Estimated by a model fitted to DFT

Im-3m W(110) on P42/mnm MoO2(100) / estimated r2SCAN+rVV10 / work of separation per unit area 3.27 J/m^2